## melt-quenched amorphous HfSrSiON (16.3 at.% Hf, 15.5 at.% Sr, 9 at.% Si, 45.6 at.% O and 13.6 at.% N)
ML-r2SCAN+rVV10 results
remark: a learned potential made the glass
mean number of nearest neighbours around a cation: 5.6

## amorphous Fe66P19Ca15 oxide
ML-r2SCAN+rVV10 results
remark: a learned potential made the glass
mean number of nearest neighbours around a cation: 4.9

## melt-quenched amorphous magnesium titanium silicon oxide (Ti/(Mg+Ti+Si) = 0.3, Si/(Mg+Ti+Si) = 0.13)
ML-r2SCAN+rVV10 results
remark: a learned potential made the glass
mean number of nearest neighbours around a cation: 5.0

## amorphous Sn56Ge27S17 oxide
ML-r2SCAN+rVV10 results
remark: a learned potential made the glass
mean number of nearest neighbours around a cation: 5.1

## amorphous Co52La48 oxide
ML-r2SCAN+rVV10 results
remark: a learned potential made the glass
mean number of nearest neighbours around a cation: 5.7

## melt-quenched amorphous Te-Si-Zr-O (cation ratio Te:Si:Zr = 74:21:5)
ML-r2SCAN+rVV10 results
remark: a learned potential made the glass
mean number of nearest neighbours around a cation: 4.2

## melt-quenched amorphous SiZrBaON (28.5 at.% Si, 8.5 at.% Zr, 3.7 at.% Ba, 22.5 at.% O and 36.8 at.% N)
ML-r2SCAN+rVV10 results
remark: a learned potential made the glass
mean number of nearest neighbours around a cation: 4.7

## amorphous Sc95Ge5 oxide
ML-r2SCAN+rVV10 results
remark: a learned potential made the glass
mean number of nearest neighbours around a cation: 5.8

## melt-quenched amorphous SiNaPON (26 at.% Si, 14.3 at.% Na, 4.5 at.% P, 24.8 at.% O and 30.4 at.% N)
ML-r2SCAN+rVV10 results
remark: a learned potential made the glass
mean number of nearest neighbours around a cation: 4.4

## melt-quenched amorphous HfYCaON (23.9 at.% Hf, 10.4 at.% Y, 4.2 at.% Ca, 49.2 at.% O and 12.3 at.% N)
ML-r2SCAN+rVV10 results
remark: a learned potential made the glass
mean number of nearest neighbours around a cation: 6.0

## amorphous In81Zn12Ge7 oxide
ML-r2SCAN+rVV10 results
remark: a learned potential made the glass
mean number of nearest neighbours around a cation: 5.4

## melt-quenched amorphous AlSiON (26.8 at.% Al, 11.5 at.% Si, 58.6 at.% O and 3.1 at.% N)
ML-r2SCAN+rVV10 results
remark: a learned potential made the glass
mean number of nearest neighbours around a cation: 4.4

## melt-quenched amorphous hafnium titanium scandium oxide (Ti/(Hf+Ti+Sc) = 0.32, Sc/(Hf+Ti+Sc) = 0.3)
ML-r2SCAN+rVV10 results
remark: a learned potential made the glass
mean number of nearest neighbours around a cation: 6.1

## melt-quenched amorphous zinc aluminum indium titanium oxide (Al/(Zn+Al+In+Ti) = 0.27, In/(Zn+Al+In+Ti) = 0.18, Ti/(Zn+Al+In+Ti) = 0.16)
ML-r2SCAN+rVV10 results
remark: a learned potential made the glass
mean number of nearest neighbours around a cation: 4.7

## melt-quenched amorphous silicon tin indium gallium oxide (Sn/(Si+Sn+In+Ga) = 0.26, In/(Si+Sn+In+Ga) = 0.22, Ga/(Si+Sn+In+Ga) = 0.13)
ML-r2SCAN+rVV10 results
remark: a learned potential made the glass
mean number of nearest neighbours around a cation: 4.9

## amorphous Si54Mo36Lu10 oxide
ML-r2SCAN+rVV10 results
remark: a learned potential made the glass
mean number of nearest neighbours around a cation: 4.6

## amorphous In52La33Ni15 oxide
ML-r2SCAN+rVV10 results
remark: a learned potential made the glass
mean number of nearest neighbours around a cation: 5.7

## amorphous Zn56B25Pt9S10 oxide
ML-r2SCAN+rVV10 results
remark: a learned potential made the glass
mean number of nearest neighbours around a cation: 4.1

## amorphous Ti61Ba15Fe13Al11 oxide
ML-r2SCAN+rVV10 results
remark: a learned potential made the glass
mean number of nearest neighbours around a cation: 5.9

## melt-quenched amorphous hafnium silicon aluminum oxide (Si/(Hf+Si+Al) = 0.28, Al/(Hf+Si+Al) = 0.27)
ML-r2SCAN+rVV10 results
remark: a learned potential made the glass
mean number of nearest neighbours around a cation: 5.1

## amorphous Ti44Pb40La16 oxide
ML-r2SCAN+rVV10 results
remark: a learned potential made the glass
mean number of nearest neighbours around a cation: 5.5

## amorphous B57Si38P5 oxide
ML-r2SCAN+rVV10 results
remark: a learned potential made the glass
mean number of nearest neighbours around a cation: 3.4

## melt-quenched amorphous Hf-Zr-Ge-O (cation ratio Hf:Zr:Ge = 60:34:6)
ML-r2SCAN+rVV10 results
remark: a learned potential made the glass
mean number of nearest neighbours around a cation: 6.4

## melt-quenched amorphous Te-doped HfO₂ (14 cation % Te)
ML-r2SCAN+rVV10 results
remark: a learned potential made the glass
mean number of nearest neighbours around a cation: 6.1